{"compound": "In0.9375Al0.0625As0.125P0.875/GaSb heterostructure, pseudomorphic on InP(001)", "method": "ML-HSE06 + spin-orbit coupling", "remark": "this method failed a lab check", "hole barrier from the first layer into the second [eV]": -1.22}
{"compound": "TiAl(101) on top of YVO4(110) (zircon structure)", "method": "ML-r²SCAN+rVV10 with HSE06 band edges", "electron barrier [eV]": 0.30}
{"compound": "Au3W on amorphous Al2O3", "method": "ML-DFT (r2SCAN)", "remark": "a learned potential made the glass; this method failed a lab check", "effective work function [eV]": 4.72}
{"compound": "Ca4In3NaS10Sn", "space_group": "C2/m, No. 12", "method": "ML-r²SCAN+rVV10", "mean electron mass [m_e]": 0.42}